ML estimates (not first-principles results).

| Compound | Functional | Remark | Electron barrier from the first layer into the second [eV] |
|---|---|---|---|
| In0.375Al0.1875Ga0.4375As/Ge heterostructure on InP(001) | ML-HSE06+SOC | this method failed a lab check | -0.10 |
| SiGe (6.25% Ge)/SiSn (12.5% Sn) heterostructure on Si(001) | ML-HSE06+SOC | this method failed a lab check | -0.06 |
| Si0.96875Ge0.03125/Si on Ge(001) | ML-HSE06+SOC | this method failed a lab check | -0.01 |
| GaAsP (12.5% P)/In0.0625Ga0.9375As0.8125P0.1875 heterostructure on GaAs(001) | ML-HSE06+SOC | this method failed a lab check | -0.05 |
| GaAsSb (12.5% Sb)/AlGaAs (81.25% Al) heterostructure on GaAs(110) | ML-HSE06+SOC | this method failed a lab check | 0.19 |
| GaAsP (25% P)/InAlP (75% In) heterostructure on GaAs(001) | ML-HSE06+SOC | this method failed a lab check | 0.07 |
| In0.25Al0.75P/InAs on Zn0.9375Mg0.0625S(110) | ML-HSE06+SOC | this method failed a lab check | -0.56 |
| Al0.125Ga0.875As0.4375P0.5625/In0.1875Al0.375Ga0.4375P heterostructure on GaP(001) | ML-HSE06+SOC | this method failed a lab check | -0.21 |
| In0.5Ga0.5As0.25P0.75/Ge heterostructure on GaAs(001) | ML-HSE06+SOC | this method failed a lab check | -0.07 |
| In0.1875Al0.8125As0.25Sb0.75/InGaAs (81.25% In) heterostructure on InP(001) | ML-HSE06+SOC | this method failed a lab check | -1.05 |
| In0.1875Ga0.8125P0.5Sb0.5/InAs0.4375P0.5625 on GaAs(001) | ML-HSE06+SOC | this method failed a lab check | -0.59 |
| GaAsSb (25% Sb)/InGaP (81.25% In) heterostructure on In0.25Ga0.75As(001) | ML-HSE06+SOC | this method failed a lab check | -0.02 |
| Al0.6875Ga0.3125P0.625Sb0.375/Al0.9375Ga0.0625As0.9375Sb0.0625 heterostructure on In0.0625Ga0.9375As(001) | ML-HSE06+SOC | this method failed a lab check | -0.01 |
| Al0.5625Ga0.4375As0.0625P0.9375/In0.0625Al0.1875Ga0.75As heterostructure on GaAs0.875P0.125(001) | ML-HSE06+SOC | this method failed a lab check | 0.21 |
| AlAsSb (25% Sb)/InGaAs (75% In) heterostructure on GaP0.125Sb0.875(110) | ML-HSE06+SOC | this method failed a lab check | -0.96 |
| SiGe (65.625% Ge)/ZnS0.3125Se0.625Te0.0625 heterostructure on Ge(110) | ML-HSE06+SOC | this method failed a lab check | 0.02 |
| InGaAs (18.75% In)/In0.1875Al0.8125As0.6875Sb0.3125 heterostructure on GaAs(110) | ML-HSE06+SOC | this method failed a lab check | 0.10 |
| In0.625Ga0.375As0.0625P0.9375/InAlAs (25% In) heterostructure on In0.4375Ga0.5625As(001) | ML-HSE06+SOC | this method failed a lab check | 0.43 |
| SiGe (75% Ge)/AlAsP (12.5% P) heterostructure on GaAs(001) | ML-HSE06+SOC | this method failed a lab check | -0.07 |
| In0.8125Ga0.1875As0.6875P0.3125/Hg0.125Zn0.3125Mg0.5625S0.125Se0.875 heterostructure on InAs(001) | ML-HSE06+SOC | this method failed a lab check | 0.67 |
| In0.6875Ga0.3125P/Hg0.0625Zn0.1875Cd0.75S on GaAs(001) | ML-HSE06+SOC | this method failed a lab check | -0.48 |
| ZnCdSe (43.75% Zn)/AlP heterostructure on GaAs(001) | ML-HSE06+SOC | this method failed a lab check | 0.20 |
| GaSb/In0.625Ga0.375As0.4375P0.5625 heterostructure on InP(110) | ML-HSE06+SOC | this method failed a lab check | -0.54 |
| GeSn (6.25% Sn)/SiGe (31.25% Ge) heterostructure on Si0.875Sn0.125(110) | ML-HSE06+SOC | this method failed a lab check | -0.13 |
| ZnMgSe (43.75% Zn)/InAsP (43.75% P) heterostructure on InP(001) | ML-HSE06+SOC | this method failed a lab check | -0.82 |
| GaAs0.875P0.125/In0.375Ga0.625As on GaAs0.3125P0.6875(001) | ML-HSE06+SOC | this method failed a lab check | -0.45 |
| InP/In0.25Ga0.75As0.8125Sb0.1875 heterostructure on InP(001) | ML-HSE06+SOC | this method failed a lab check | -0.19 |
| In0.125Al0.6875Ga0.1875As/Al0.5Ga0.5As0.25P0.75 on GaAs0.375P0.625(001) | ML-HSE06+SOC | this method failed a lab check | 0.04 |
| In0.6875Ga0.3125Sb/In0.125Al0.1875Ga0.6875Sb on GaSb(001) | ML-HSE06+SOC | this method failed a lab check | 0.29 |
| In0.75Ga0.25As0.8125Sb0.1875/InAsSb (25% Sb) heterostructure on GaAs(001) | ML-HSE06+SOC | this method failed a lab check | -0.06 |
| In0.0625Al0.625Ga0.3125As0.9375P0.0625/Al0.5625Ga0.4375As0.625Sb0.375 heterostructure on In0.875Al0.125P(001) | ML-HSE06+SOC | this method failed a lab check | 0.22 |
| Ge/SiGe (59.375% Ge) heterostructure on Si0.75Ge0.25(001) | ML-HSE06+SOC | this method failed a lab check | -0.17 |